A fitted model's guesses for possibly hypothetical materials (not calculations):

ML-HSE06+SOC gives the Ga0.5In0.5P/Hg0.0625Cd0.9375S0.75Se0.25 heterojunction, pseudomorphic on In0.25Al0.75As(001) (remark: this method failed a lab check) a hole barrier from the first layer into the second of 0.66 eV.
ML-HSE06+SOC predicts that InAs/Hg0.375Zn0.625S0.5Te0.5 on InP(001) (remark: this method failed a lab check) has a hole barrier from the first layer into the second of 0.34 eV.
ML-HSE06+SOC predicts that Zn0.125Cd0.875Se/AlAs0.9375Sb0.0625 on In0.375Al0.625As(001) (remark: this method failed a lab check) has a hole barrier from the first layer into the second of -0.50 eV.
ML-HSE06+SOC predicts that In0.25Ga0.75Sb/ZnTe on InAs(001) (remark: this method failed a lab check) has a hole barrier from the first layer into the second of 0.85 eV.
ML-HSE06+SOC predicts that the Cd0.75Zn0.25Se/In0.625Al0.375As0.8125P0.1875 heterojunction, pseudomorphic on ZnTe(001) (remark: this method failed a lab check) has a hole barrier from the first layer into the second of -0.64 eV.
ML-HSE06+SOC gives the GaN/Mg0.3125Cd0.25Zn0.4375O heterojunction, pseudomorphic on GaN(0001) (remark: this method failed a lab check) a hole barrier from the first layer into the second of 0.11 eV.
ML-HSE06+SOC gives the Ga0.25In0.75As/Al0.375Ga0.625As0.5625Sb0.4375 heterojunction, pseudomorphic on InP(001) (remark: this method failed a lab check) a hole barrier from the first layer into the second of -0.12 eV.
ML-HSE06+SOC predicts that the Ge/Si0.71875Ge0.1875Sn0.09375 heterojunction, pseudomorphic on Si0.03Ge0.97(110) (remark: this method failed a lab check) has a hole barrier from the first layer into the second of 0.38 eV.
ML-HSE06+SOC gives the Ga0.5In0.5Sb/InSb heterojunction, pseudomorphic on InSb(001) (remark: this method failed a lab check) a hole barrier from the first layer into the second of 0.13 eV.
ML-HSE06+SOC gives In0.5Al0.1875Ga0.3125As/In0.625Al0.375As0.625Sb0.375 on InP(001) (remark: this method failed a lab check) a hole barrier from the first layer into the second of -0.47 eV.
ML-HSE06+SOC predicts that the Al0.125In0.875As/GaSb heterojunction, pseudomorphic on AlAs0.125Sb0.875(001) (remark: this method failed a lab check) has a hole barrier from the first layer into the second of -0.61 eV.
ML-HSE06+SOC predicts that the In0.9375Ga0.0625As0.1875P0.8125/In0.3125Ga0.6875As0.1875Sb0.8125 heterojunction, pseudomorphic on InP(001) (remark: this method failed a lab check) has a hole barrier from the first layer into the second of -1.13 eV.
ML-HSE06+SOC gives the AlSb/In0.125Al0.5Ga0.375As0.25Sb0.75 heterojunction, pseudomorphic on Zn0.25Cd0.75Se(001) (remark: this method failed a lab check) a hole barrier from the first layer into the second of -0.05 eV.
ML-HSE06+SOC predicts that In0.1875Al0.625Ga0.1875N/GaN on ZnO(0001) (remark: this method failed a lab check) has a hole barrier from the first layer into the second of -0.27 eV.
ML-HSE06+SOC predicts that the ZnTe0.8125S0.1875/Hg0.375Zn0.0625Mg0.5625Se heterojunction, pseudomorphic on Hg0.625Cd0.375S(001) (remark: this method failed a lab check) has a hole barrier from the first layer into the second of 0.91 eV.
ML-HSE06+SOC predicts that the Ga0.5Al0.5Sb/Cd0.9375Mg0.0625Se0.8125Te0.1875 heterojunction, pseudomorphic on In0.125Al0.875Sb(001) (remark: this method failed a lab check) has a hole barrier from the first layer into the second of 1.08 eV.
ML-HSE06+SOC gives Cd0.875Mg0.125Se/In0.875Al0.125P on InP(001) (remark: this method failed a lab check) a hole barrier from the first layer into the second of -0.34 eV.
ML-HSE06+SOC gives In0.125Ga0.875Sb/In0.5Al0.5As0.625Sb0.375 on InAs(001) (remark: this method failed a lab check) a hole barrier from the first layer into the second of 0.60 eV.
ML-HSE06+SOC gives the Ga0.25In0.75As/In0.9375Al0.0625As0.4375Sb0.5625 heterojunction, pseudomorphic on GaSb(110) (remark: this method failed a lab check) a hole barrier from the first layer into the second of -0.48 eV.
ML-HSE06+SOC predicts that the AlSb/In0.25Al0.75As0.25Sb0.75 heterojunction, pseudomorphic on InAs(001) (remark: this method failed a lab check) has a hole barrier from the first layer into the second of 0.00 eV.
ML-HSE06+SOC predicts that Hg0.625Cd0.375Te/Cd0.5625Mg0.4375Te on CdTe(001) (remark: this method failed a lab check) has a hole barrier from the first layer into the second of 0.58 eV.
ML-HSE06+SOC gives the CdSe/In0.4375Al0.1875Ga0.375As0.375P0.625 heterojunction, pseudomorphic on CdS0.6875Te0.3125(001) (remark: this method failed a lab check) a hole barrier from the first layer into the second of -0.66 eV.
ML-HSE06+SOC predicts that the In0.625Al0.375As0.625P0.375/Hg0.25Zn0.1875Mg0.5625Se heterojunction, pseudomorphic on InP(001) (remark: this method failed a lab check) has a hole barrier from the first layer into the second of 0.74 eV.
ML-HSE06+SOC gives the MgTe/Ga0.3125In0.6875As heterojunction, pseudomorphic on CdS(110) (remark: this method failed a lab check) a hole barrier from the first layer into the second of -0.56 eV.
ML-HSE06+SOC predicts that the GaSb0.0625P0.9375/GaP0.875As0.125 heterojunction, pseudomorphic on GaAs(001) (remark: this method failed a lab check) has a hole barrier from the first layer into the second of 0.08 eV.
ML-HSE06+SOC gives Al0.4375Ga0.5625P0.6875Sb0.3125/In0.5Al0.25Ga0.25As on Zn0.875Cd0.125Se(001) (remark: this method failed a lab check) a hole barrier from the first layer into the second of 0.00 eV.
ML-HSE06+SOC predicts that Al0.75Ga0.25As/In0.5Al0.3125Ga0.1875As0.125P0.875 on GaP0.75Sb0.25(001) (remark: this method failed a lab check) has a hole barrier from the first layer into the second of 0.14 eV.
ML-HSE06+SOC predicts that Hg0.4375Zn0.1875Mg0.375S/Hg0.125Zn0.875Se on MgS0.9375Te0.0625(001) (remark: this method failed a lab check) has a hole barrier from the first layer into the second of -0.66 eV.
ML-HSE06+SOC predicts that the In0.125Al0.8125Ga0.0625N/Ga0.5Al0.5N heterojunction, pseudomorphic on GaN(0001) (remark: this method failed a lab check) has a hole barrier from the first layer into the second of -0.11 eV.
ML-HSE06+SOC gives the AlP0.8125As0.1875/Ga0.4375Al0.5625As heterojunction, pseudomorphic on GaAs(001) (remark: this method failed a lab check) a hole barrier from the first layer into the second of -0.52 eV.
ML-HSE06+SOC predicts that the Al0.75In0.25As/In0.0625Al0.5Ga0.4375As heterojunction, pseudomorphic on GaAs(110) (remark: this method failed a lab check) has a hole barrier from the first layer into the second of -0.04 eV.
ML-HSE06+SOC predicts that the Ga0.5In0.5As/In0.125Al0.1875Ga0.6875As0.5625Sb0.4375 heterojunction, pseudomorphic on In0.275Al0.725As(110) (remark: this method failed a lab check) has a hole barrier from the first layer into the second of -0.34 eV.